Machine-learning estimates for known or invented materials (not calculations)

According to ML-r2SCAN+rVV10, amorphous In5Ge5S84Se6 (remark: a learned potential made the glass) has a modulus of elasticity of 12.0 GPa.

According to ML-HSE06 + spin-orbit coupling, In0.3125Ga0.6875As0.75Sb0.25/Hg0.125Cd0.375Mg0.5S on InP(001) (remark: this method failed a lab check) has a conduction band offset ΔE$_c$ (positive if lower in the first layer) of 0.23 eV.

At the ML-r2SCAN+rVV10 level, NaSn2SbCl8 (P2/m) shows an electron effective mass m* of 0.81 m₀.

According to ML-r2SCAN+rVV10, Ta2TeS3 (Imm2) has a heat of formation of -0.98 eV per atom.